Surrogate-model predictions

formula  functional  work of separation [J/m²]
rhombohedral Sb2Te3(0001) on top of cubic BeSe(100)  estimated r2SCAN+rVV10  0.32